compound & space group & system & method & result \\
\hline
SrSn3Te4 & P4/mmm & - & ML-r²SCAN+rVV10 & hole effective mass m_p* 0.12 mₑ \\
CaV13O18 & P1 & - & ML-r²SCAN+U & hole effective mass m_p* 15 mₑ \\
Tm2Te3 & P-3m1 & - & ML-r²SCAN+rVV10 & hole effective mass m_p* 0.5 mₑ \\
C8H16MnN8O6 & P2_1/c & - & ML-r²SCAN+rVV10 & hole effective mass m_p* 18 mₑ \\
Cs4FeGa3S8 & P1 & carriers: holes & ML-HSE06 with spin-orbit coupling where it matters, averaged at 300 K, over all directions & average effective mass of holes with the HSE06 hybrid functional 8 mₑ \\
K2BiAsS4 & P21/c & - & ML-r²SCAN+rVV10 & hole effective mass m_p* 2.2 mₑ \\
Rb5Pr3NbAgTe10 & P1 & - & ML-r²SCAN+rVV10 & hole effective mass m_p* 1.0 mₑ \\
KIn5S8 & C2/m & - & ML-r²SCAN & hole effective mass m_p* 1.3 mₑ \\
Rb3TlF6 & I4/mmm & - & ML-r²SCAN & hole effective mass m_p* 3 mₑ \\
C2H4BrN3 & P21/c & - & ML-r²SCAN+rVV10 & hole effective mass m_p* 6 mₑ \\
kaolinite Al2Si2O5(OH)4 & - & - & ML-r²SCAN & hole effective mass m_p* 7 mₑ \\
Ag2VO2(SbO4) & P-1 & - & ML-r²SCAN & hole effective mass m_p* 6 mₑ \\
NaMg3VCoMoO9 & P3 & - & ML-r²SCAN+U & hole effective mass m_p* 7 mₑ \\
K2S2O7 & P-1 & - & ML-r²SCAN & hole effective mass m_p* 22 mₑ \\
Mn2CdGeSe3Te & Cm & - & ML-r²SCAN & hole effective mass m_p* 1.0 mₑ \\
ZnGa2Te3Se & P1 & - & ML-r²SCAN+rVV10 & hole effective mass m_p* 0.5 mₑ \\